# Output of a DFT surrogate for known or invented materials (not calculations)

Calculations on Si0.63Mg0.37O0.919N0.474 glass with an ML model of a learned potential yield a density of 2.73 g/cm³. With ML-r2SCAN, we obtain for the neutral barium vacancy in Ba1 Ir1 Sn2 (space group Cmcm) (Ba-rich) a formation energy of 2.98 eV.